Learned estimates of DFT results for materials that may not exist (not simulated directly):

crystal & symmetry & case & functional & remark & result \\
\hline
Ga7Pd & Fm-3m & - & ML-r2SCAN & without LO-TO splitting & top zone-centre optical mode 195 cm⁻¹ \\
HNaS & P2$_1$/m & - & ML-r²SCAN+rVV10 & - & shear modulus 10.6 GPa \\
(1 0 1)-oriented Ba$_3$CaSi$_2$ surface & P2$_1$/m & - & ML-r2SCAN & - & meta-GGA (r2SCAN) adsorption energy for *F -2.89 eV \\
amorphous hafnium yttrium scandium oxide (Hf$_{0.76}$Y$_{0.15}$Sc$_{0.09}$O$_{1.88}$) & - & - & ML-r²SCAN+rVV10 & a learned potential made the glass & E$_{form}$ -3.77 eV per atom \\
Fe7Pd3 & P4/mmm & (115) surface & ML-RPBE & - & *CO adsorption energy ΔE from RPBE -1.31 eV \\
B$_2$Cu$_2$S$_3$Se & C2 & $\mathrm{F_{Se}}$ defect, at the chemical potential limit most favorable to the defect & ML-r²SCAN with HSE06 band edges & further charges may be stable & formation energy for E$_F$ in the middle of the band gap 1.98 eV \\
Li$_{14}$O$_{14}$Pb$_3$Rb$_2$ & Immm & $\mathrm{F_{O}}$ defect, at the chemical potential limit most favorable to the defect & ML-r²SCAN with HSE06 band edges & further charges may be stable & formation energy for E$_F$ in the middle of the band gap 0.35 eV \\
(2 0 -1)-oriented GaLa$_2$Sn surface & P2$_1$/m & - & ML-r2SCAN & - & WF 2.62 eV \\
Fe$_6$Ir$_5$Rh$_4$Ru$_{15}$V$_{18}$ & Amm2 & - & ML-r2SCAN & - & formation enthalpy -0.34 eV per atom \\
Ag$_2$Br$_{12}$Li$_2$NpPt & P-31c & - & ML-r²SCAN+U+rVV10 & - & m$_h$ 2.59 m_0 \\
BaGaSbO5 & P21/c & - & ML-r²SCAN+U, with HSE06's ε∞ & - & total (electronic + ionic) dielectric constant 10.4 \\
Hf$_2$Ir$_3$Y$_2$ & R-3m & - & ML-r2SCAN & - & Drude plasma energy ħΩ_p 3.80 eV \\
Bi$_3$Se$_4$(0001)/BaMg$_2$As$_2$(0001) stack & - & - & ML-r²SCAN+rVV10 with HSE06 band edges & this method failed a lab check & φ$_{Bn}$ 1.35 eV \\
tantalum dioxide (100)/bismuth selenide (0001) stack & - & - & ML-r²SCAN+rVV10 with HSE06 band edges & this method failed a lab check & φ$_{Bn}$ -0.89 eV \\
Br$_4$Cl$_{14}$Cs$_4$PaSn$_3$ & C2/c & - & ML-HSEsol & without LO-TO splitting & top zone-centre optical mode 300 cm⁻¹ \\
(1 1 1)-oriented CuSb$_2$Tb surface & P4/nmm & - & an ML model of the study of adsorption in HSE06 (starting from r²SCAN's structures) & - & adsorption energy E$_{ads}$ of HCOO calculated with the HSE06 hybrid functional -2.38 eV \\
ruthenium diboride (110)/calcium scandate (100) stack & - & - & ML-r²SCAN+rVV10 with HSE06 band edges & this method failed a lab check & φ$_{Bn}$ 2.46 eV \\
Au$_4$Bi$_7$Pd$_8$Sn & P4/mbm & - & ML-r2SCAN & - & Drude plasma energy ħΩ_p 4.22 eV \\
BaSe & Fm-3m & $\mathrm{F_{Se}}$ defect & ML-r²SCAN+rVV10 with HSE06 band edges & further charges may be stable & (0/1+) defect level above the top of the valence band 2.75 eV \\
zinc(0001) on Mo-terminated strontium molybdate(IV) (001) (cubic perovskite structure) & - & - & ML-r²SCAN+rVV10 & this method failed a lab check & ideal work of separation (W$_{sep}$) 1.16 J/m^2 \\
Ca$_4$FeMo$_2$O$_{16}$W$_3$ & P1 & - & ML-r²SCAN+U & - & estimated energy gap 1.14 eV \\
1L arsenene on an osmium(0001) electrode & - & - & ML-r²SCAN+rVV10 with HSE06 band edges & this method failed a lab check & φ$_{Bn}$ 0.86 eV \\
Ag$_2$CdSSe$_3$Si & Cm & $\mathrm{Mg_{Cd}}$ defect, at the chemical potential limit most favorable to the defect & ML-r²SCAN+rVV10 with HSE06 band edges & further charges may be stable & formation energy for E$_F$ in the middle of the band gap 0.11 eV \\
rhodium(III) sulfide (001) deposited on hexagonal molybdenum disulfide (0001) & - & - & ML-r²SCAN+rVV10 & this method failed a lab check & separation work 0.38 J/m^2 \\